# Values estimated by a neural network for possibly hypothetical materials

ML-DFT-HSE06 run on Pt2CsSe3 (space group R-3m), (01-18) surface plane, from the bulk band edges finished: valence band maximum below the vacuum level = 5.12 eV
ML-GW (G0W0 from HSE06) run on PrYZn3Se6 (space group Imma) (remark: 4f levels left out) finished: estimated E_gap = 2.38 eV
ML-DFT-r2SCAN run on Co20V10Zr3Hf2 (space group Pm) finished: ΔE_f = -0.15 eV/atom
ML-DFT-HSE06 run on Zn2O3 (space group R-3), point defect Sb(O) (remark: further charges may be stable) finished: (0/-1) thermodynamic transition level above the valence band edge = 2.33 eV